Properties predicted by machine learning (not calculations).

[ML-r2SCAN] orthorhombic CaLa2O4 (calcium lanthanum oxide) (#62), (0 0 1) surface plane, from the bulk band edges: EA = 1.7 eV
[ML-r2SCAN] cubic CaS (calcium sulfide) (#225), (1 1 0) surface plane, from the bulk band edges: EA = 2.3 eV
[ML-HSE06] orthorhombic ordered Ba0.5Sr0.5CdCuSnSe4 (0 0 1) (#23), from the bulk band edges: EA = 3.4 eV
[ML-r2SCAN+U] orthorhombic Zn2Cr5As3O20 (1 0 1) (#62), from the bulk band edges: EA = 5.8 eV
[ML-r2SCAN+U] tetragonal Cd2FeO3Cl (1 1 1) (#129), from the bulk band edges: EA = 4.5 eV
[ML-HSE06] double perovskite Ca2FeSbO6 (0 1 0), from the bulk band edges: EA = 3.9 eV
[ML-HSE06] trigonal BaSr2MgSi2O8 (10-10) (#164), from the bulk band edges: EA = -1.5 eV
[ML-HSE06] monoclinic Mn3SnGeTe3Se2 (0 1 0) (#6), from the bulk band edges: EA = 4.1 eV
[ML-r2SCAN] triclinic Ca3HfO5 (calcium hafnium oxide) (#2), (1 -1 0) surface plane, from the bulk band edges: EA = 0.5 eV
[ML-r2SCAN] monoclinic Ge7F16 (1 1 -1) (#9), from the bulk band edges: EA = 2.8 eV
[ML-HSE06] Co4O3(SbO4)2 (P-1), (10-2) surface, from the bulk band edges: EA = 5.3 eV
[ML-r2SCAN+rVV10] monoclinic Na3HoCl6 (sodium holmium chloride) (#14), (0 0 1) surface plane, from the bulk band edges (remark: 4f levels left out): EA = 1.6 eV
[ML-HSE06] chalcopyrite In0.5Ga0.5Sb (1 0 1), from the bulk band edges: EA = 4.1 eV
[ML-HSE06] triclinic Ag2BS2N3O12 (0 0 1) (#2), from the bulk band edges: EA = 3.9 eV
[ML-r2SCAN] monoclinic RhSiTe (0 1 0) (#14), from the bulk band edges: EA = 4.7 eV
[ML-HSE06] tetragonal Li2CaGeSe4 (0 0 1) (#121), from the bulk band edges: EA = 3.3 eV
[ML-r2SCAN+rVV10] rhombohedral SnTe (11-20), from the bulk band edges: EA = 4.0 eV
[ML-HSE06] tetragonal AgCd2AlSe4 (silver cadmium aluminum selenide) (#121), (1 1 0) surface plane, from the bulk band edges: EA = 4.5 eV
[ML-HSE06] rhombohedral ordered Ba2Hf0.5Ti0.5SnN4 (0001) (#166), from the bulk band edges: EA = 0.3 eV
[ML-HSE06] tetragonal Mg2SrWO6 (magnesium strontium tungsten oxide) (#87), (0 0 1) surface plane, from the bulk band edges: EA = 1.6 eV
[ML-HSE06] orthorhombic Rb2CrS4 (rubidium chromium sulfide) (#62), (1 0 0) surface plane, from the bulk band edges: EA = 3.6 eV
[ML-HSE06] tetragonal Hg2MnZnS4 (mercury manganese zinc sulfide) (#121), (0 0 1) surface plane, from the bulk band edges: EA = 4.4 eV
[ML-HSE06] triclinic RaFe2(P2O7)2 (1 0 0) (#2), from the bulk band edges: EA = 5.5 eV
[ML-r2SCAN] tetragonal Hg2Ge2AuIF16 (1 0 1) (#140), from the bulk band edges: EA = 7.4 eV
[ML-HSE06] orthorhombic LaInSeS2 (1 0 1) (#62), from the bulk band edges: EA = 4.3 eV
[ML-r2SCAN] tetragonal CaSiP2 (1 0 0) (#92), from the bulk band edges: EA = 3.3 eV
[ML-r2SCAN] orthorhombic Rb2Co3S4 (rubidium cobalt sulfide) (#72), (1 0 1) surface plane, from the bulk band edges: EA = 3.4 eV
[ML-r2SCAN] cubic ThCoSb (thorium cobalt antimonide) (#216), (1 1 0) surface plane, from the bulk band edges: EA = 2.9 eV
[ML-HSE06] Ba4Gd2Sb2Rh2O15 (C2/m), (100) surface, from the bulk band edges: EA = 0.9 eV
[ML-HSE06] monoclinic Sr3AlN3 (strontium aluminum nitride) (#15), (1 1 1) surface plane, from the bulk band edges: EA = -0.1 eV
[ML-HSE06] orthorhombic CrSnRuO6 (chromium tin ruthenium oxide) (#65), (1 1 0) surface plane, from the bulk band edges: EA = 6.2 eV
[ML-r2SCAN] tetragonal Ag4GeO4 (2 1 1) (#86), from the bulk band edges: EA = 4.9 eV